These calculated values have been blurred a little, so none is exact

| formula | symmetry | system | theory | remark | result |
|---|---|---|---|---|---|
| ZrSiO4 | I4_1/amd, No. 141 | diffusion of interstitial W, zircon-type, net charge +6 | approximate r2SCAN | - | [0 0 1] migration barrier 1.2 eV |
| Al2O3 | R-3c, No. 167 | diffusion of interstitial Ag, corundum, doubly positive, unpaired electrons: 1 | approximate r2SCAN | - | migration barrier in all three dimensions 1.79 eV |
| ZnS | F-43m | Sc migration by the vacancy mechanism, zinc-blende, on Zn's site, paired with a vacancy of Zn, charge -1 | approximate r2SCAN | - | migration barrier in all three dimensions 1.55 eV |
| 4H-SiC | - | Si-site vacancy neighboring an O substitutional on C (V_Si–O_C) | approximate HSE06 | v_Si can rearrange into a lower defect | pair binding energy (isolated defects minus complex) for (O_C-V_Si)^{2-} from O_C^{0} + V_Si^{2-} 5.37 eV |
| ZnGaInO4 | P2/m, No. 10 | F in an interstitial position neighboring a F substitutional on O (F_i–F_O), an ordered alloy | approximate HSE06 | F_i(+1) can rearrange into a lower defect; F_i can rearrange into a lower defect | pair binding energy (isolated defects minus complex) for (F_O-F_i)^{2+} from F_O^{+} + F_i^{+} -0.3 eV |
| Sc2O3 | Ia-3, No. 206 | diffusion of interstitial Br, bixbyite, singly positive | approximate HSE06 | - | migration barrier in all three dimensions 1.86 eV |
| GaAs | - | H in an interstitial position neighboring a Ga antisite on the As site (H_i–Ga_As) | approximate HSE06 | - | donor level (+/0) above Ev 0.2 eV |
| AlN | - | Si substitutional on Al neighboring a Sc substitutional on Al (Si_Al–Sc_Al) | approximate HSE06 | - | pair binding energy (isolated defects minus complex) for (Sc_Al-Si_Al)^{+} from Sc_Al^{0} + Si_Al^{+} 0.25 eV |
| β-Ga2O3 | - | Li substitutional on Ga neighboring a Be substitutional on Ga (Li_Ga–Be_Ga) | approximate HSE06 | - | double acceptor level (-/2-) above Ev 2.1 eV |
| α-quartz SiO2 | P3221 | S on O's site next to a vacancy of Si | approximate HSE06 | - | transition level (0/2-) above Ev 5.72 eV |
| Si | - | C in an interstitial position neighboring Sb on a lattice site (C_i–Sb_Si) | approximate HSE06 | - | pair binding energy (isolated defects minus complex) for neutral pair from neutral constituents 0.38 eV |
| monoclinic HfO2 | P21/c | S on O's site next to a vacancy of Hf | approximate HSE06 | S_O–v_Hf can rearrange into a lower defect; the host may rearrange around v_Hf(-2) | pair binding energy (isolated defects minus complex) for (S_O-V_Hf)^{2-} from S_O^{0} + V_Hf^{2-} 4.58 eV |
| InP | F-43m | As migration by the vacancy mechanism, zinc-blende, on P's site, paired with a vacancy of P, charge -1 | approximate HSE06 | - | migration barrier in all three dimensions 2.67 eV |
| ZnSe | - | diffusion of interstitial Ge, net charge 0 | approximate r2SCAN | - | migration barrier in all three dimensions 0.74 eV |
| 2H-MoS2 | - | Ti substitutional on Mo (Ti_Mo) | approximate HSE06 | - | double acceptor level (-/2-) above Ev 0.62 eV |
| rutile SnO2 | P4_2/mnm, No. 136 | O-site vacancy neighboring a N substitutional on O (V_O–N_O) | approximate HSE06 | at or just beyond a band edge in HSE06 | transition level (+/-) above Ev 3.01 eV |